ML-DFT (r2SCAN) predicts that amorphous silicon niobium oxynitride (Nb/(Si+Nb) = 0.08, N/(N+O) = 0.82) (remark: a learned potential made the glass) has a static dielectric constant of 9.0.